Estimated by a model fitted to DFT

Calculations on cubic CoAl(110)/hexagonal Hf(10-10) with surrogate r2SCAN+rVV10 yield a work of separation of 4.04 J/m².
With surrogate r2SCAN+rVV10, we obtain for Fm-3m Ir(110) on I222 Ag2BaSnS4(001) (remark: this method failed a lab check: work of separation) a work of separation of 2.21 J/m².
Calculations on A15 Nb3Au(110)/hexagonal Ru7B3(11-20) with surrogate r2SCAN+rVV10 yield a work of separation of 5.4 J/m².
Calculations on tetragonal WSi2(001)/cubic FeSi(100) with surrogate r2SCAN+rVV10 (remark: this method failed a lab check: work of separation) yield a work of separation of 4.64 J/m².
With surrogate r2SCAN+rVV10, we obtain for orthorhombic Pd3Te2(110)/orthorhombic Ag3Sn(100) a work of separation of 1.6 J/m².
Calculations on cubic GeTe(100)/hexagonal AlN(10-10) with surrogate r2SCAN+rVV10 yield a work of separation of 1.15 J/m².
Calculations on hexagonal Re(0001)/α2-Ti3Al(0001) with surrogate r2SCAN+rVV10 yield a work of separation of 5.19 J/m².
Calculations on Sc(0001) on AlF3(10−10) (rhombohedral trifluoride structure) with surrogate r2SCAN+rVV10 (remark: this method failed a lab check: a work of adhesion's change between two substrates) yield a work of separation of 1.87 J/m².
With surrogate r2SCAN+rVV10, we obtain for α-Ti3SiC2(0001)/tetragonal CuBSe2(103) (remark: this method failed a lab check: work of separation) a work of separation of 3.06 J/m².
Calculations on I4/mmm HfH2(101) on I4/mmm Bi2O2Se(112) with surrogate r2SCAN+rVV10 (remark: this method failed a lab check: work of separation) yield a work of separation of 1.34 J/m².
Calculations on Zr(0001) on Sr-terminated SrHfO3(101) with surrogate r2SCAN+rVV10 (remark: this method failed a lab check: a work of adhesion's change between two substrates) yield a work of separation of 1.58 J/m².
With surrogate r2SCAN+rVV10, we obtain for trigonal SiTe2(0001)/δ-Ni2Si(001) a work of separation of 1.58 J/m².
With surrogate r2SCAN+rVV10, we obtain for cubic LuMg(100)/tetragonal CuAu(001) a work of separation of 3.77 J/m².
Calculations on I41/amd LuVO4(100) on P-3m1 CaMg2N2(0001) with surrogate r2SCAN+rVV10 yield a work of separation of 0.85 J/m².
With surrogate r2SCAN+rVV10, we obtain for Pm-3m NbRh3(100) on I4/mmm Ba3In2O6(001) (remark: this method failed a lab check: work of separation) a work of separation of 1.85 J/m².
Calculations on Pm-3m AuZn(100) on R-3m HgIn(10-14) with surrogate r2SCAN+rVV10 yield a work of separation of 1.69 J/m².